Machine-learning estimates, not calculations

crystal; theory; remark; interface separation energy [J/m2]
SrNbO3 (100) [Pnma] deposited on TiSi2 (111) [Fddd]; ML-predicted r2SCAN+rVV10; -; 2
ZrNi3 (10-10) [P6_3/mmc] deposited on MoS2 (0001) [P6_3/mmc]; ML-predicted r2SCAN+rVV10; this method failed a lab check: work of separation; 1.7
FePt (001) [P4/mmm] deposited on Ca2Ta2O7 (100) [Fd-3m]; ML-predicted r2SCAN+rVV10; this method failed a lab check: work of separation; 1.1
Al (100) [Fm-3m] deposited on Ba3V2O8 (0001) [R-3m]; ML-predicted r2SCAN+rVV10; this method failed a lab check: work of separation; 0.3
Fm-3m Ag(100) on Fm-3m RbH(110); ML-predicted r2SCAN+rVV10; this method failed a lab check: work of separation; 0.8
Ti3B4 (001) [Immm] deposited on PdGa (100) [P2_13]; ML-predicted r2SCAN+rVV10; -; 3
ZnIn2Se4 (100) [I-4] deposited on Pb2ZrTiO6 (110) [I4mm] [perovskite (100)]; ML-predicted r2SCAN+rVV10; -; 0.3
P6/mmm NdGa2(0001) on P-3m1 SiTe2(0001); ML-predicted r2SCAN+rVV10; -; 2